Rough figures, taken from calculations and perturbed at random.

For a system consisting of a F–In defect pair (F<sub>i</sub>–In<sub>Ga</sub>) in GaN (remark: In_Ga–F_i can rearrange into a lower defect; F_i can rearrange into a lower defect), the approximate HSE06 binding energy (positive if they attract) (between neutral defects) is about 0.05 eV.
Approximate HSE06 binding energy (positive if they attract) (between neutral defects) for a H–Sn defect pair (H<sub>i</sub>–Sn<sub>Ge</sub>) in Ge: -0.1 eV.
In approximate HSE06, the binding energy (positive if they attract) (between neutral defects) associated with a Zr–N defect pair (Zr<sub>Si</sub>–N<sub>O</sub>) in alpha-quartz SiO<sub>2</sub> (No. 154) is about -0.3 eV.
The approximate HSE06 result for the binding energy (positive if they attract) (between neutral defects) of Si on Ga's site next to Ti on Ga's site in β-Ga2O3 (C2/m) is about 0.19 eV.
Note on a vacancy–Ti defect pair (V<sub>O</sub>–Ti<sub>Zr</sub>) in monoclinic ZrO<sub>2</sub> (No. 14): binding energy (positive if they attract) (between neutral defects) with approximate HSE06 is about 1.10 eV.
At the approximate HSE06 level, the binding energy (positive if they attract) (between neutral defects) for an Y–Si defect pair (Y<sub>Ge</sub>–Si<sub>Ge</sub>) in hexagonal GeO<sub>2</sub> (remark: Si_Ge–Y_Ge can rearrange into a lower defect; Y_Ge can rearrange into a lower defect) is about 0.05 eV.
Note on Zn on Ga's site next to interstitial Ga in wurtzite GaN (P63mc) (remark: Zn_Ga–Ga_i(0) has rearranged away from the named sites): binding energy (positive if they attract) (between neutral defects) with approximate HSE06 is 4.3 eV.
The approximate HSE06 value of the binding energy (positive if they attract) (between neutral defects) for Mg on Ga's site next to S on O's site in β-Ga2O3 (C2/m) is 1.0 eV.
In approximate HSE06, the binding energy (positive if they attract) (between neutral defects) associated with a Hf–Be defect pair (Hf<sub>Ga</sub>–Be<sub>Ga</sub>) in beta-Ga<sub>2</sub>O<sub>3</sub> is about 4.01 eV.
The binding energy (positive if they attract) (between neutral defects) obtained with approximate HSE06 for a Ta–Ca defect pair (Ta<sub>Zr</sub>–Ca<sub>Zr</sub>) in monoclinic ZrO<sub>2</sub> (remark: the host may rearrange around Ca_Zr(0)) is 3.41 eV.
At the approximate HSE06 level, the binding energy (positive if they attract) (between neutral defects) for a Ti–C defect pair (Ti<sub>Si</sub>–C<sub>Si</sub>) in β-Si<sub>3</sub>N<sub>4</sub> is about 0.41 eV.
With exchange and correlation described by approximate HSE06, the binding energy (positive if they attract) (between neutral defects) for Sb on Si's site next to a vacancy of Si in zinc-blende SiGe (F-43m, an ordered alloy) (remark: Sb_Si–v_Si(0) can rearrange into a lower defect; Sb_Si–v_Si can rearrange into a lower defect) is about 1.4 eV.
Result for a Zn–O defect pair (Zn<sub>In</sub>–O<sub>P</sub>) in InP, approximate HSE06 level, binding energy (positive if they attract) (between neutral defects): 1.83 eV.
Question: For Ca on Ga's site next to Ca on Ga's site in wurtzite GaN (P63mc), what is the binding energy (positive if they attract) (between neutral defects) in approximate HSE06? Answer: 0.31 eV.
Using approximate HSE06, we find that the binding energy (positive if they attract) (between neutral defects) for a Si–F defect pair (Si<sub>Y</sub>–F<sub>O</sub>) in cubic Y<sub>2</sub>O<sub>3</sub> (No. 206) is 1.9 eV.
Entry for a Si–C defect pair (Si<sub>B</sub>–C<sub>As</sub>) in cubic BAs (No. 216): approximate HSE06 binding energy (positive if they attract) (between neutral defects) = about 3.77 eV.
Modelling a Ti–F defect pair (Ti<sub>Si</sub>–F<sub>C</sub>) in 4H-SiC (No. 186) with approximate HSE06, one finds that the binding energy (positive if they attract) (between neutral defects) is about 1.96 eV.
Estimated binding energy (positive if they attract) (between neutral defects) for an Y–Y defect pair (Y<sub>Hf</sub>–Y<sub>Hf</sub>) in ordered Hf<sub>0.5</sub>Zr<sub>0.5</sub>O<sub>2</sub> (No. 7, an ordered alloy) (approximate HSE06): about 0.35 eV.
